Approximate values from a learned model:

When Ga on the Sc site (GaSc) in GaScCa2S5 (space group Cmc21, No. 36) is calculated with ML-r2SCAN with HSE06 band edges (remark: further charges may be stable), the E(0/-1) - E_VBM is 2.61 eV. We ran ML-DFT (r2SCAN) on ThCoN (space group P42/mmc, No. 131) and found that its plasma frequency ω_p is 2.99 eV. When a (031)-oriented Pb2RbCsF6 surface (space group Amm2, No. 38) (from the bulk band edges) is calculated with ML-hybrid DFT (HSE06), the E_vac − E_VBM is 5.84 eV. We ran ML-DFT (r2SCAN) on a (101)-oriented Zr3C2 surface (space group Fddd, No. 70) and found that its surface energy γ is 2.10 J m-2. When the junction between Ge and AlAsP (P fraction 0.5), pseudomorphic on GaAs(001) is calculated with ML-HSE06+SOC (remark: this method failed a lab check), the CBO (AlAs0.5P0.5 − Ge) is -0.24 eV. When CrPt2Te4 (space group C2/m) is calculated with ML-DFT (r2SCAN), the estimated E_g is 0.00 eV. We ran ML-r2SCAN+rVV10 on Ca2NI (space group R-3m, No. 166) (remark: without LO-TO splitting) and found that its highest-frequency Γ mode without LO–TO splitting is 435 cm^-1. When O-terminated diamond(111) with a TaSi2 overlayer is calculated with ML-DFT (r2SCAN), the interface energy E_int is -3.38 J m-2. When the amorphous Ba0.9Lu0.1O1.05/GaN insulator-semiconductor interface is calculated with ML-r2SCAN with hybrid band edges (remark: a learned potential made the glass; this method failed a lab check), the CBO (Ba0.9Lu0.1O1.05 relative to GaN) is 0.78 eV. When a dilute Zr solute in Sn (space group I41/amd) is calculated with ML-DFT (r2SCAN), the solution energy relative to the elemental solute is 0.24 eV. When cubic RuAl(110) deposited on tetragonal AlGaAs2(100) [zincblende (110)] is calculated with ML-r2SCAN+rVV10 with HSE06 band edges (remark: this method failed a lab check), the electron injection barrier is 0.74 eV. When a (010)-oriented ZnCd2S3 surface (space group Cmc21, No. 36) is calculated with ML-r2SCAN+rVV10, the surface energy γ is 0.57 J m-2. When a stack with a mixed oxide of terbium (75%) and boron (25%) between amorphous SiO2 and amorphous HfO2 is calculated with ML-DFT (r2SCAN) (remark: a learned potential made the glass; this method failed a lab check; the HfO2 is largely crystalline), the Vth change is -0.330 V. We ran ML-r2SCAN+rVV10 on the Al(110)/1L-MoSi2N4 junction and found that its unrelaxed W_sep is 0.28 J m-2. When the (001) surface of Ba2Si3O8 (space group P21) (from the bulk band edges) is calculated with ML-DFT (r2SCAN), the E_vac − E_VBM is 5.57 eV. When a neutral S vacancy in CdZnGa3As3S2 (space group Cm) (S-rich) is calculated with ML-DFT (r2SCAN), the defect formation energy is 3.11 eV. When Cd2AgCs2F7 (space group I4/mmm, No. 139) is calculated with ML-DFT (r2SCAN), the E_f is -2.43 eV atom⁻¹. We ran ML-DFT (r2SCAN) on Li3Y2Mg3Pa3Cu6S18 (space group I41/a) and found that its E_f is -1.44 eV atom⁻¹. We ran ML-r2SCAN with HSE06's shift on amorphous Fe51Al49 oxide (remark: a learned potential made the glass; this method failed a lab check) and found that its estimated E_g (Tauc) is 4.05 eV. We ran ML-DFT (r2SCAN) on AlGaN2(10-10) with a Mo3Ga overlayer and found that its interface energy E_int is 2.24 J m-2. When amorphous Ta75Ti14Si11 oxide is calculated with ML-r2SCAN with HSE06's shift (remark: a learned potential made the glass; this method failed a lab check), the estimated E_g (Tauc) is 4.53 eV. When the junction between β-Al0.25In0.5Ga1.25O3 and β-Al0.75In0.5Ga0.75O3, pseudomorphic on β-Ga2O3(010) is calculated with an ML model of a dielectric-dependent hybrid+SOC (remark: this method failed a lab check), the CBO (β-Al0.75In0.5Ga0.75O3 − β-Al0.25In0.5Ga1.25O3) is 0.27 eV. When the (11-1) surface of Hf4MoWO14 (space group Cc) is calculated with ML-DFT (r2SCAN), the E_vac − E_VBM is 7.35 eV. When V(110)/LiYF4(112) is calculated with ML-r2SCAN+rVV10 (remark: this method failed a lab check), the W_sep is 0.82 J m-2. When Zr in Ag at 600 K is calculated with ML-DFT (r2SCAN), the Gibbs energy of GB segregation is -0.14 eV. When SbAsSe4 (space group P1, No. 1) is calculated with ML-r2SCAN+rVV10, the E_f is -0.13 eV atom⁻¹. We ran ML-DFT (r2SCAN) on Cu5Pt6Ta (space group Cmmm, No. 65) and found that its estimated E_g is 0.00 eV. We ran ML-DFT (r2SCAN) on calcium scandium oxide (CaSc2O4) (space group Fd-3m, No. 227) and found that its effective mass of electrons is 1.01 m0. When Lu4C3 (space group I-43d, No. 220) is calculated with ML-r2SCANh (remark: without LO-TO splitting), the highest-frequency Γ mode without LO–TO splitting is 577 cm^-1. When CrB-type NiB(110) deposited on cubic BaZrO3(110) is calculated with ML-r2SCAN+rVV10 with HSE06 band edges (remark: this method failed a lab check), the electron injection barrier is 1.20 eV. We ran ML-DFT (r2SCAN) on AlRhNb6 (space group Pm-3, No. 200) and found that its E_f is -0.28 eV atom⁻¹. We ran ML-r2SCAN+rVV10 on ζ-Fe2N-type W2C(010) deposited on cubic AuZn(110) (remark: this method failed a lab check) and found that its W_sep is 3.36 J m-2.